Machine-learning estimates, not calculations

Formula  Symmetry  Case  Theory  Remark  Result
AlAs  -  vacancy-assisted diffusion of substitutional phosphorus on aluminum sites, charge state -1  ML-predicted HSE  -  migration barrier 2.79 eV
4H-SiC  P63mc  Ta_C–In_Si pair  ML-predicted HSE  shallow levels aren't counted  (0/-) defect level above the top of the valence band 3.1 eV
HfO2  Pca21  Li_i–Cu_i pair  ML-predicted HSE  -  binding energy ((Cu_i–Li_i)^{0} from Cu_i^{-} + Li_i^{+}, positive if bound) 0.61 eV
monoclinic ZrO2  P21/c  F on O's site next to interstitial Fe  ML-predicted HSE  -  binding energy ((F_O–Fe_i)^{2+} from F_O^{+} + Fe_i^{+}, positive if bound) -0.19 eV
ordered Hf0.5Zr0.5O2  Pc  Sr_Zr–Al_Hf pair, an ordered alloy  ML-HSE  shallow levels aren't counted  (0/-) defect level above the top of the valence band 1.07 eV
rutile SnO2  -  diffusion of interstitial tantalum, charge state +1  surrogate HSE  -  migration barrier 1.63 eV
GaN  -  O_N–Ba_Ga pair  ML-HSE  -  binding energy (neutral defects, positive if bound) 3.58 eV
InP  -  O_i–V_In pair  ML-HSE  shallow levels aren't counted  (-/2-) defect level above the top of the valence band 0.99 eV
rutile TiO2  -  diffusion of interstitial arsenic, charge state +1  estimated r²SCAN  -  migration barrier 0.84 eV
2H-MoS2  P63/mmc  La_Mo–Be_Mo pair  ML-estimated HSE  shallow levels aren't counted  (+/0) defect level above the top of the valence band 0.04 eV
Si2N2O  Cmc21  La on Si's site next to Sr on Si's site  ML-predicted HSE  -  binding energy (neutral defects, positive if bound) 1.45 eV
h-BN  P63/mmc  Si_B–N_B pair  estimated HSE  -  binding energy ((N_B–Si_B)^{+} from N_B^{0} + Si_B^{+}, positive if bound) 0.68 eV
GaAs  -  Sc_Ga–Mo_Ga pair  surrogate HSE  -  binding energy ((Mo_Ga–Sc_Ga)^{2+} from Mo_Ga^{2+} + Sc_Ga^{0}, positive if bound) 0.02 eV
Si  -  Cr_i–N_Si pair  ML-predicted HSE  shallow levels aren't counted  (+/0) defect level above the top of the valence band 0.23 eV
AlN  -  Li_i–C_N pair  surrogate HSE  shallow levels aren't counted  (+/0) defect level above the top of the valence band 1.08 eV
sapphire (Al2O3)  -  Zn_Al–Fe_Al pair  estimated HSE  -  binding energy ((Fe_Al–Zn_Al)^{+} from Fe_Al^{+} + Zn_Al^{0}, positive if bound) 0.63 eV
ZnO  -  Be_i–Ba_Zn pair  surrogate HSE  -  binding energy (neutral defects, positive if bound) 0.22 eV
bixbyite In2O3  -  interstitial vanadium atom neighboring a phosphorus-for-oxygen substitution  ML-HSE  shallow levels aren't counted  (6+/4+) defect level above the top of the valence band 0.88 eV
tetragonal SrTiO3  -  Te_O–Sc_Sr pair  ML-predicted HSE  -  binding energy (Fermi level at the host's own trapped hole's level, positive if bound) 0.45 eV
α-quartz SiO2  P3221  Zn_Si–Mg_Si pair  estimated HSE  shallow levels aren't counted  (0/-) defect level above the top of the valence band 2.31 eV
Ge  -  In_Ge–Al_Ge pair  ML-estimated HSE  -  binding energy ((Al_Ge–In_Ge)^{-} from Al_Ge^{-} + In_Ge^{-} + h⁺, positive if bound) -0.27 eV
rhombohedral YOF  -  diffusion of interstitial bromine, charge state +1  estimated HSE  -  migration barrier 1.27 eV
InGaZnO4  P2/m  Cr_i–Si_Zn pair, an ordered alloy  estimated HSE  -  binding energy ((Si_Zn–Cr_i)^{2+} from Si_Zn^{2+} + Cr_i^{0}, positive if bound) 0.33 eV
zinc-blende SiGe  F-43m  Mg on Si's site next to Mg on Si's site, an ordered alloy  estimated HSE  -  binding energy ((Mg_Si–Mg_Si)^{3-} from Mg_Si^{2-} + Mg_Si^{-}, positive if bound) -0.36 eV
MgO  -  Y_Mg–Hf_Mg pair  ML-predicted HSE  -  binding energy (EF at the VBM, positive if bound) -0.86 eV
rhombohedral LaAlO3  R-3c  Zn_La–Fe_La pair  ML-estimated HSE  shallow levels aren't counted  (2+/+) defect level above the top of the valence band 0.32 eV
beta-Ga2O3  C2/m  C_i–Hf_Ga pair  ML-estimated HSE  -  binding energy ((Hf_Ga–C_i)^{+} from Hf_Ga^{+} + C_i^{0}, positive if bound) 0.21 eV
cubic Sc2O3  Ia-3  vacancy of Sc next to interstitial O  surrogate HSE  -  binding energy (EF at midgap, positive if bound) -0.29 eV
CuAu-I ordered InGaAs2  P-4m2  Ag on In's site next to K on Ga's site, an ordered alloy  ML-predicted HSE  -  binding energy ((Ag_In–K_Ga)^{2-} from Ag_In^{-} + K_Ga^{-}, positive if bound) 0.27 eV
beta-Si3N4  -  La_Si–Ge_Si pair  ML-predicted HSE  -  binding energy ((Ge_Si–La_Si)^{+} from Ge_Si^{0} + La_Si^{+}, positive if bound) 0.21 eV
cubic BAs  -  In_B–As_B pair  ML-HSE  -  binding energy (EF at the VBM, positive if bound) -0.05 eV
zinc-blende CdTe  F-43m  Fe on Cd's site next to a vacancy of Te  surrogate HSE  -  binding energy (neutral defects, positive if bound) 0.3 eV